Machine-learning estimates:

## SrMg₂Al₂ (I4/mmm)
ML-r2SCAN results
plasma frequency: 5.01 eV

## Mg₂CdGeSe₄ (Pmn2₁), neutral magnesium vacancy (VMg), in the magnesium-rich limit
ML-r2SCAN results
formation energy: 3.89 eV

## RbAg₃B₁₂O₈ (R3̄m)
ML-r2SCAN results
electronic permittivity by r2SCAN: 3.64

## non-crystalline Si₀.₄₁Ta₀.₃₉Y₀.₂O₂.₀₉₅
ML-r2SCAN with HSE06's shift results
remark: a learned potential made the glass; this method failed a lab check
predicted Tauc gap: 5.15 eV